The following values are all machine-learning estimates of the named functional's results, rather than calculations or measurements. Some random noise has been added.

With surrogate HSE06 hybrid DFT, the sequential binding energy (energy with which the preformed neutral cluster holds one further neutral interstitial) for the vacancy-centred S4V cluster in diamond-cubic Ge (Fd-3m) with an interstitial Zn atom attached is 1.9 eV.
Question: For a pair made of a substitutional vanadium atom and a substitutional Ta atom in diamond cubic Si (Fd-3m, #227), what is the pairing energy (positive if bound) for neutral pair from neutral constituents in surrogate HSE06 hybrid DFT? Answer: 2.5 eV.
Using surrogate HSE06 hybrid DFT, we find that the binding energy (positive if they attract) (between neutral defects) for a Br_Si-Se_Si pair in Si-I is 2.6 eV.
This section concerns the complex formed by a vacancy on the Si sublattice and Na at an interstitial site in zinc-blende SiGe (F4̄3m, No. 216, ordered arrangement of the alloy atoms), whose E_bind for neutral pair from neutral constituents (> 0 is attractive) in surrogate HSE06 hybrid DFT is about 1.9 eV.
Property: total neutral-cluster binding energy; system: a vacancy with three Sn and one As on neighbouring lattice sites in diamond cubic Si (Fd-3m); surrogate HSE06 hybrid DFT value: 4.0 eV.
We consider a pair made of interstitial aluminum and interstitial boron in zinc-blende SiGe (alloy in an ordered configuration), for which the surrogate HSE06 hybrid DFT binding energy (positive if they attract) (between neutral defects) is about 2.0 eV.
This section concerns a nearest-neighbor Ptᵢ–Ta(Si) pair in zinc-blende Si₀.₅Ge₀.₅ (ordered alloy phase), whose pair binding energy for neutral pair from neutral constituents (isolated defects minus complex) in surrogate HSE06 hybrid DFT is 1.07 eV.
The surrogate HSE06 hybrid DFT value of the incremental binding energy (separate cluster and interstitial minus the combined complex, all neutral) for the Ta_i defect attached to a complex of one vacancy and four As on adjoining lattice sites in diamond cubic Si (Fd-3m) is about 1.1 eV.
The predicted stepwise interstitial binding energy for silicon containing the O_i defect attached to a vacancy decorated with one As on adjacent substitutional sites (remark: all defects neutral), using surrogate HSE06 hybrid DFT, is about 2.1 eV.
The entry for a Bi–Sc defect pair (Bi<sub>Si</sub>–Sc<sub>Ge</sub>) in zinc-blende SiGe (ordered alloy structure) records the surrogate HSE06 hybrid DFT E<sub>b</sub> for neutral defects (positive = bound) as about 2.3 eV.
With exchange and correlation described by surrogate HSE06 hybrid DFT, the binding energy (neutral pair from neutral constituents, > 0 is attractive) for interstitial Cu next to interstitial vanadium in zinc-blende SiGe (F-43m, an ordered alloy) is 0.9 eV.
Using surrogate HSE06 hybrid DFT, we find that the association energy (neutral defects, energy released on pairing) for Na on Si's site next to interstitial Na in zinc-blende SiGe (F-43m, an ordered alloy) is 2.0 eV.
Turning to a single Hf interstitial held at a dopant-vacancy complex of composition BV in Ge (germanium) (remark: all defects neutral), the surrogate HSE06 hybrid DFT stepwise interstitial binding energy amounts to 4.2 eV.
If you need the trapping energy (energy released when the neutral cluster binds one more neutral interstitial) for the Ag interstitial held at the Zn3V complex in diamond cubic Si (Fd-3m), surrogate HSE06 hybrid DFT gives about 3.1 eV.
Applied to the (As_Ge + S_Ge) complex in zinc blende SiGe (atomically ordered alloy), surrogate HSE06 hybrid DFT gives the association energy (positive = bound) for neutral pair from neutral constituents as 0.1 eV.
If surrogate HSE06 hybrid DFT is used for Br on Ge's site next to O on Si's site in zinc-blende SiGe (F-43m, an ordered alloy), the resulting binding energy (positive if they attract) (between neutral defects) is 2.7 eV.
The surrogate HSE06 hybrid DFT trapping energy (energy released when the neutral cluster binds one more neutral interstitial) for Nb at an interstitial site held at a vacancy whose nearest neighbours include two Be in Ge is about 2.7 eV.
